Surrogate-model predictions

formula  symmetry  system  method  remark  result
rock-salt MgO  -  vacant oxygen site beside an oxygen vacancy  ML-HSE06  -  association energy for v_O(0) + v_O(0) → v_O–v_O(0) 0.1 eV
α-quartz SiO2  -  F on O's site next to Zn on Si's site  ML-HSE06  -  binding energy of the complex formed via F_O(-1) + Zn_Si(-2) → F_O–Zn_Si(-3) -0.93 eV
InGaZnO4  P2/m  Al on In's site next to a vacancy of Ga, an ordered alloy  ML-estimated HSE06  shallow levels aren't counted  transition level above valence band (-2/-3) 1.72 eV
3C-SiC  -  Pd_Si substitutional defect and S at a site normally held by C side by side  ML-predicted HSE06  -  binding energy (positive if they attract) (between neutral defects) 4.14 eV
hexagonal La2O3  P-3m1  nearest-neighbour configuration of Fe substituting for La and the Be-on-La substitution  surrogate HSE06  shallow levels aren't counted  E(+2/+1) − E_VBM 0.88 eV
bixbyite In2O3  -  La on the In site next to a Sn_In substitution  ML-predicted HSE06  -  complex binding energy for total charge +2 -0.14 eV
alpha-Al2O3  R-3c  W substituting for Al with Mn at an interstitial site as its nearest neighbour  ML-predicted HSE06  -  stabilization energy of the pair in W_Al(0) + Mn_i(+1) → W_Al–Mn_i(+1) 1.3 eV
rutile GeO2  P42/mnm  nearest-neighbour pair of Lu on the Ge sublattice and the K_i defect  ML-estimated HSE06  -  binding energy with pair and constituents neutral 3.74 eV
HfZrO4  Pc  P_Hf substitution next to a V_O vacancy, an ordered alloy  estimated HSE06  shallow levels aren't counted  -1/-2 charge-state transition energy above the VBM 4.81 eV
zinc-blende GaP  -  single Be atom replacing Ga next to an empty P lattice site  ML-estimated HSE06  -  charge-conserving binding energy for Be_Ga(-1) + v_P(-1) → Be_Ga–v_P(-2) -0.27 eV
zinc-blende AlAs  -  Sb interstitial carrying total charge -1  ML-predicted r2SCAN  -  hopping barrier for long-range diffusion 0.89 eV
molybdenite (MoS2)  P63/mmc  Ca_Mo-Sn_Mo pair  surrogate HSE06  shallow levels aren't counted  -2/-3 charge-state transition energy above the VBM 1.42 eV
monoclinic HfO2  -  nearest-neighbor pair of scandium at a hafnium site and boron replacing a hafnium atom  ML-predicted HSE06  shallow levels aren't counted  transition level above valence band (+1/0) 0.67 eV
diamond  -  empty C lattice site paired with Bi on the C sublattice at nearest-neighbour distance  estimated HSE06  -  charge-conserving binding energy for Bi_C(0) + v_C(-1) → Bi_C–v_C(-1) 11.24 eV
zinc-blende GaAs  -  Zn on the Ga sublattice with P at a site normally held by Ga as its nearest neighbour  ML-estimated HSE06  shallow levels aren't counted  transition level below conduction band (+1/0) 0.23 eV
wurtzite GaN  -  P_N-Si_N pair  surrogate HSE06  -  charge-neutral pair binding energy 0.42 eV
germanium  -  Si(i) in the 0 charge state  ML-predicted r2SCAN  -  migration barrier 0.63 eV
ZnS  -  Zr interstitial carrying total charge 0, zinc-blende  estimated HSE06  -  rate-limiting migration barrier 1.21 eV
wurtzite BeO  -  C substituting for Be next to N in place of one O atom  ML-predicted HSE06  shallow levels aren't counted  (-3/-5) level measured from the valence band maximum 9.31 eV
zinc-blende SiGe  F-43m  nitrogen interstitial beside a palladium atom occupying a silicon site, an ordered alloy  ML-predicted HSE06  shallow levels aren't counted  position of the -1/-2 level above the VBM 1.06 eV
cubic Sc2O3  Ia-3  nearest-neighbor pair of a chromium atom at an interstitial site and substitutional manganese on the scandium sublattice  ML-predicted HSE06  -  E_B (neutral) 2.68 eV
β-Ga₂O₃  -  interstitial vanadium diffusion, 1+ charge state  ML-estimated HSE06  -  migration barrier 0.67 eV
hexagonal BN  -  first-neighbour pair formed by the Ge-on-B substitution and the Co_i defect  ML-predicted HSE06  -  complex binding energy with E_F at the valence band's top -1.81 eV
CaF2  -  interstitial Br, q = +3, fluorite-type  ML-predicted r2SCAN  -  migration barrier 1.97 eV